ML-r2SCAN meta-GGA predicts that Si$_{16}$Ni$_{3}$Au$_{9}$S$_{8}$ [R$\bar{3}$] has an unscreened plasma frequency ω$_{p}$ from the r²SCAN functional of 1.8 eV.
ML-r²SCAN with HSE06's shift predicts that amorphous Hf57Mg34Zr9 oxynitride with 31% N (remark: a learned potential made the glass; this method failed a lab check) has a predicted band gap energy by the Tauc method of 3.7 eV.